TcSrO4F (C2/m); ML-HSE06 hybrid DFT; estimated band gap 4.60 eV